Estimated by a model fitted to DFT

hexagonal Ti$_3$Se$_4$ (10$\bar{1}$0) on a cubic ThTe (111) substrate by surrogate r2SCAN+rVV10 => work of interfacial separation 1.99 J/m²